These calculated values have been blurred a little, so none is exact

Crystal	Symmetry	Case	Functional	Remark	Result
Hf0.5Zr0.5O2 in hafnia's polar orthorhombic form, with Hf and Zr in alternate (001) planes	-	first-neighbour pair formed by Ti at a site normally held by Hf and Al on the Zr sublattice	approximate HSE06	-	-2/-3 level, VBM-referenced 4.99 eV
wurtzite ZnO	-	Mg_Zn-Na_Zn complex	approximate HSE06	a level of Na_Zn may be missing	binding energy with the Fermi level at the conduction band's bottom -0.4 eV
Si2N2O	Cmc21	interstitially diffusing Ge with charge 0, orthorhombic	approximate r2SCAN	-	hopping barrier for long-range diffusion (along [0 0 1]) 0.83 eV
diamond (C)	-	Al on C's site next to Ge on C's site	approximate HSE06	-	binding energy (attraction positive) for Al_C(0) + Ge_C(0) → Al_C–Ge_C(0) -0.99 eV
monoclinic ZrO2	-	N substituting for O paired with a Sc_Zr substitution	approximate HSE06	-	binding energy of the complex formed via N_O(-1) + Sc_Zr(-1) → N_O–Sc_Zr(-2) -0.61 eV
α-Al2O3	-	nitrogen atom occupying an oxygen site beside gallium on the aluminum site	approximate HSE06	-	transition level above valence band (+3/+2) 1.34 eV
polar orthorhombic HfO2	-	nitrogen atom occupying an oxygen site	approximate HSE06	the host may rearrange around N_O(+7); N_O(+7) may not be converged; the host may rearrange around N_O(+5); N_O(+5) may not be converged	energy of the +7/+5 transition above the valence band top 0.24 eV
BeO	-	mobile interstitial La [+3], wurtzite	approximate r2SCAN	-	migration barrier (in all three dimensions) 2.44 eV
wurtzite AlN	-	Hf_Al-H_i complex	approximate HSE06	-	binding energy when E_F lies at the conduction band's bottom 0.69 eV
wurtzite GaN	-	F at a site normally held by N adjacent to a single F atom replacing N	approximate HSE06	-	transition level above valence band (+2/0) 2.63 eV
B1 MgO	-	first-neighbour pair formed by the N_O substitutional defect and N on the O sublattice	approximate HSE06	-	-1/-2 level below the conduction band minimum 3.37 eV
bulk hexagonal BN	-	substitutional Be on the B site paired with substitutional Be on the B site at nearest-neighbour distance	approximate HSE06	-	binding energy at E_F = the conduction band's bottom -1.4 eV
GaAs	-	interstitial Br atoms, q = +1, zinc-blende	approximate r2SCAN	-	activation energy for migration (in all three dimensions) 0.95 eV
La2O3	-	O-site S with an adjacent O vacancy in the 0 charge state, hexagonal	approximate HSE06	At the highest saddle the closed shell isn't the lowest electronic state; In r2SCAN a state with 2 unpaired electrons is lower at the lowest form or the saddle, and no path was calculated in it	activation energy for migration (within the (0 0 1) plane) 2.97 eV
CaF2	-	vacancy-assisted Al on Ca sites (with V_Ca) in the -1 charge state, fluorite-type	approximate r2SCAN	-	migration barrier (in all three dimensions) 1.58 eV
Y2O3	-	C substituting O and migrating via a O vacancy [-2], bixbyite	approximate r2SCAN	At the highest saddle the closed shell isn't the lowest electronic state	migration barrier (in all three dimensions) 1.9 eV